Rough figures, taken from calculations and perturbed at random

| formula | system | method | remark | pair binding energy (S_As(+1) + v_Ga(-3) → S_As–v_Ga(-2)) [eV] |
|---|---|---|---|---|
| In0.5Ga0.5As, with In and Ga in alternate (001) planes (the real alloy is mostly random) | single S atom replacing As as a nearest neighbour of a vacant Ga site | approximate HSE06 | v_Ga can rearrange into a lower defect | 1.3 |